1. a-Sb64Se29Te7: ML-r2SCAN (remark: a learned potential made the glass) total dielectric constant (electronic + ionic) 42
2. a-Nb0.67Si0.33O1.167N0.778: ML-r2SCAN (remark: a learned potential made the glass) total dielectric constant (electronic + ionic) 19